Estimates for ideal, clean interfaces

Formula; Theory; Remark; Result
perovskite gadolinium scandate (100)/cubic rubidium calcium fluoride (110) junction; estimated r2SCAN+rVV10; -; work per unit area to separate the interface into two free surfaces 1.35 J m⁻²
tetragonal Zr₅Te₄(110)/monoclinic HgCdO₂(11-1) junction; estimated r2SCAN+rVV10; this method failed a lab check: work of separation; work per unit area to separate the interface into two free surfaces 1.75 J m⁻²
WC-type molybdenum phosphide (10-11)/B2 VTc(100) junction; estimated r2SCAN+rVV10; -; work per unit area to separate the interface into two free surfaces 5.13 J m⁻²
Fd-3m HfMo2(110) on P42/mnm RuO2(101); estimated r2SCAN+rVV10; -; work per unit area to separate the interface into two free surfaces 4.95 J m⁻²
tetragonal tungsten disilicide (001)/L12 VRh₃(110) junction; estimated r2SCAN+rVV10; -; work per unit area to separate the interface into two free surfaces 4.98 J m⁻²
P-6m2 NbN(10-12) on I4/mmm MoSi2(110); estimated r2SCAN+rVV10; -; work per unit area to separate the interface into two free surfaces 3.69 J m⁻²
orthorhombic SrNbO₃(100)/cubic silicon(100) junction; estimated r2SCAN+rVV10; this method failed a lab check: work of separation; work per unit area to separate the interface into two free surfaces 2.6 J m⁻²
fcc platinum(100)/tetragonal InGaSb₂(100) [zincblende (110)] junction; estimated r2SCAN+rVV10; this method failed a lab check: work of separation; work per unit area to separate the interface into two free surfaces 3.26 J m⁻²
fcc lead(111)/hexagonal pentatitanium trisilicide (10-10) junction; estimated r2SCAN+rVV10; -; work per unit area to separate the interface into two free surfaces 2.35 J m⁻²
monoclinic tantalum oxynitride (100)/rhombohedral ZnPtF₆(01-12) junction; estimated r2SCAN+rVV10; -; work per unit area to separate the interface into two free surfaces 1.41 J m⁻²
Cmcm CaSO4(010) on Pnnm RuSb2(101); estimated r2SCAN+rVV10; -; work per unit area to separate the interface into two free surfaces 0.36 J m⁻²
cubic FeNi₃(111)/hexagonal cobalt(0001) junction; estimated r2SCAN+rVV10; -; work per unit area to separate the interface into two free surfaces 5.23 J m⁻²
tetragonal barium peroxide (001)/cubic lead sulfide (100) junction; estimated r2SCAN+rVV10; -; work per unit area to separate the interface into two free surfaces 0.41 J m⁻²
Mg(0001) on V-ended V3Si(111) (A15 structure); estimated r2SCAN+rVV10; this method has passed no lab check, and failed one on pairs that react; reversible work per unit area to separate the interface into two free surfaces 2.3 J m⁻²
Pm-3m SrZrO3(100) on Pmna PdP2O6(010); estimated r2SCAN+rVV10; -; work per unit area to separate the interface into two free surfaces 0.97 J m⁻²
Cmcm HfSi2(001) on Fm-3m Ag(111); estimated r2SCAN+rVV10; -; work per unit area to separate the interface into two free surfaces 2.08 J m⁻²
Pt3Sn(111) on SrF2(111) (fluorite structure); estimated r2SCAN+rVV10; this method failed a lab check: a work of adhesion's change between two substrates; reversible work per unit area to separate the interface into two free surfaces 0.46 J m⁻²
layered lithium niobite (0001)/orthorhombic disilicon dinitride oxide (010) junction; estimated r2SCAN+rVV10; -; work per unit area to separate the interface into two free surfaces 1.14 J m⁻²
cubic LaMg₂(110)/MAX-phase V₂GaC(10-10) junction; estimated r2SCAN+rVV10; -; work per unit area to separate the interface into two free surfaces 1.96 J m⁻²
iridium(001) on top of Pt-terminated PtCoO₂(0001) (delafossite type); estimated r2SCAN+rVV10; this method has passed no lab check, and failed one on pairs that react; reversible work per unit area to separate the interface into two free surfaces 5.92 J m⁻²
hexagonal AuSn(10-10)/cubic LaMg(100) junction; estimated r2SCAN+rVV10; -; work per unit area to separate the interface into two free surfaces 2.48 J m⁻²
rhombohedral aluminum carbide (0001)/cubic cadmium telluride (111)A junction; estimated r2SCAN+rVV10; -; work per unit area to separate the interface into two free surfaces 0.38 J m⁻²
I41/amd YSi2(001) on Fm-3m Na2Se(111); estimated r2SCAN+rVV10; this method failed a lab check: work of separation; work per unit area to separate the interface into two free surfaces 0.43 J m⁻²
Heusler Co₂FeGa(100)/cubic silicon(110) junction; estimated r2SCAN+rVV10; this method failed a lab check: work of separation; work per unit area to separate the interface into two free surfaces 3.89 J m⁻²
P63/mmc C(0001) on P42/mnm IrO2(100); estimated r2SCAN+rVV10; -; work per unit area to separate the interface into two free surfaces 0.44 J m⁻²
Pm-3m FeNi3(110) on I4/mcm CuAl2(101); estimated r2SCAN+rVV10; -; work per unit area to separate the interface into two free surfaces 3.77 J m⁻²
C15 YRh₂(100)/hexagonal pentatitanium trisilicide (0001) junction; estimated r2SCAN+rVV10; -; work per unit area to separate the interface into two free surfaces 4.37 J m⁻²
P63/mmc Ti2GaC(0001) on F-43m InP(111)B; estimated r2SCAN+rVV10; this method failed a lab check: work of separation; work per unit area to separate the interface into two free surfaces 3.84 J m⁻²
α-V₂C(110)/hexagonal Nb₃Se₄(10-10) junction; estimated r2SCAN+rVV10; -; work per unit area to separate the interface into two free surfaces 2.62 J m⁻²
Heusler Co₂FeSi(110)/tetragonal copper aluminum disulfide (101) junction; estimated r2SCAN+rVV10; this method failed a lab check: work of separation; work per unit area to separate the interface into two free surfaces 1.7 J m⁻²
CuPd(110) on top of hafnium monosilicide (111) (FeB type); estimated r2SCAN+rVV10; this method has passed no lab check, and failed one on pairs that react; reversible work per unit area to separate the interface into two free surfaces 3.58 J m⁻²
I4/mcm SrS2(112) on Cmc21 BaZnF4(010); estimated r2SCAN+rVV10; -; work per unit area to separate the interface into two free surfaces 0.88 J m⁻²